| formula | functional | shortest interatomic distance across the interface [Å] |
|---|---|---|
| strontium sulfide (100) grown on KHgF3(110) | ML-r2SCAN+rVV10 | 2.3 |
| copper gallium sulfide (110) grown on KHgF3(110) | ML-r2SCAN+rVV10 | 1.8 |
| bismuth telluride (0001) grown on tin dioxide (100), lattice match 2 | ML-r2SCAN+rVV10 | 3.1 |
| barium fluoride (111) grown on gallium arsenide (110), lattice match 2 | ML-r2SCAN+rVV10 | 2.0 |
| rubidium bromide (110) grown on Sc5Ge3(0001) | ML-r2SCAN+rVV10 | 2.8 |
| Ta2Se3(10-1) grown on silver sulfate (001) | ML-r2SCAN+rVV10 | 2.3 |
| gadolinium niobate (010) grown on copper(110), lattice match 3 | ML-r2SCAN+rVV10 | 2.0 |
| magnesium fluoride (110) grown on copper gallium sulfide (110) | ML-r2SCAN+rVV10 | 2.0 |
| Ca4P2O(001) grown on yttrium orthoaluminate (100), lattice match 2 | ML-r2SCAN+rVV10 | 2.3 |
| δ-NbN(100) grown on ruthenium disulfide (100) | ML-r2SCAN+rVV10 | 2.4 |
| Fddd Sc2Se3(001) on P-4m2 HgCdTe2(001) [zincblende (100)] | ML-r2SCAN+rVV10 | 2.8 |
| Fm-3m KCl(100) on Fm-3m ThO2(111), fit 2 | ML-r2SCAN+rVV10 | 2.8 |